{"compound": "SmSbSe4", "space_group": "I41/acd", "method": "ML-r2SCAN", "shear modulus G [GPa]": 20.3}
{"compound": "Na3BAs2", "space_group": "No. 14", "method": "ML-r2SCAN", "shear modulus G [GPa]": 11.6}
{"compound": "KSrAg2Te4", "space_group": "I4mm", "method": "ML-r2SCAN+rVV10", "shear modulus G [GPa]": 17.9}
{"compound": "Ca3Y6Zn4In6Sn4", "space_group": "No. 123", "method": "ML-r2SCAN", "shear modulus G [GPa]": 36.1}
{"compound": "Li7V4AgCl20", "space_group": "No. 62", "method": "ML-r2SCAN+rVV10", "shear modulus G [GPa]": 13.4}
{"compound": "Ag7CdIn4", "space_group": "No. 12", "method": "ML-r2SCAN", "shear modulus G [GPa]": 21.8}
{"compound": "Ba2Zn2As2O", "space_group": "No. 12", "method": "ML-r2SCAN+U", "shear modulus G [GPa]": 32.9}
{"compound": "Ba4GdPt3O12", "space_group": "C2/m", "method": "ML-r2SCAN", "shear modulus G [GPa]": 40.1}
{"compound": "Tl3CoC3N3O12", "space_group": "P-1", "method": "ML-r2SCAN+U", "shear modulus G [GPa]": 9.2}
{"compound": "NaCo2N2", "space_group": "No. 164", "method": "ML-r2SCAN", "shear modulus G [GPa]": 47.4}
{"compound": "Ag23Hg(VO4)7(SO4)", "space_group": "No. 5", "method": "ML-r2SCAN", "shear modulus G [GPa]": 12.3}
{"compound": "Ti3Te2Ru3O14", "space_group": "P1", "method": "ML-r2SCAN", "shear modulus G [GPa]": 57}
{"compound": "Li3Zn12Ru5Rh10", "space_group": "No. 156", "method": "ML-r2SCAN", "shear modulus G [GPa]": 73}
{"compound": "YAgAu2", "space_group": "Pmmn", "method": "ML-r2SCAN", "shear modulus G [GPa]": 28.4}
{"compound": "K2SrPaTe4", "space_group": "No. 10", "method": "ML-r2SCAN+rVV10", "shear modulus G [GPa]": 16.1}
{"compound": "6H-perovskite Ba3LuIr2O9", "method": "ML-r2SCAN", "shear modulus G [GPa]": 57}
{"compound": "La2ZnGa6Au7", "space_group": "No. 2", "method": "ML-r2SCAN", "shear modulus G [GPa]": 28.7}
{"compound": "Sr3Ti4Pb3O14", "space_group": "No. 62", "method": "ML-r2SCAN+U+rVV10", "shear modulus G [GPa]": 57}
{"compound": "Lu2Zn(SO4)2(TeO3)2", "space_group": "No. 2", "method": "ML-r2SCAN+U", "shear modulus G [GPa]": 30.2}
{"compound": "LiPdMoO4F", "space_group": "No. 15", "method": "ML-r2SCAN", "shear modulus G [GPa]": 18.1}
{"compound": "CoNiPt2", "space_group": "No. 111", "method": "ML-r2SCAN", "shear modulus G [GPa]": 95}
{"compound": "Sr2CaZn6", "space_group": "R3m", "method": "ML-r2SCAN", "shear modulus G [GPa]": 17.5}
{"compound": "K2Sr2Hf4MnSn2S14", "space_group": "C2/c", "method": "ML-r2SCAN+rVV10", "shear modulus G [GPa]": 24.1}
{"compound": "LiH3AlO8", "space_group": "No. 189", "method": "ML-r2SCAN+U", "shear modulus G [GPa]": 23.9}
{"compound": "Li2Nb3SbO11", "space_group": "No. 1", "method": "ML-r2SCAN", "shear modulus G [GPa]": 72}
{"compound": "SrCa2Hf2In2", "space_group": "No. 166", "method": "ML-r2SCAN", "shear modulus G [GPa]": 24.0}
{"compound": "AlNi6Ag", "space_group": "No. 13", "method": "ML-r2SCAN", "shear modulus G [GPa]": 75}
{"compound": "Ti4Ga3Bi3O15", "space_group": "No. 82", "method": "ML-r2SCAN", "shear modulus G [GPa]": 54}
{"compound": "Rb3Lu2TiSe6", "space_group": "P-3m1", "method": "ML-r2SCAN", "shear modulus G [GPa]": 26.4}
{"compound": "Sr2IrCu", "space_group": "No. 51", "method": "ML-r2SCAN+rVV10", "shear modulus G [GPa]": 19.4}
{"compound": "BaSr3Al4Bi19", "space_group": "No. 146", "method": "ML-r2SCAN+rVV10", "shear modulus G [GPa]": 10.2}
{"compound": "BaNi3Ag2", "space_group": "No. 191", "method": "ML-r2SCAN", "shear modulus G [GPa]": 36.4}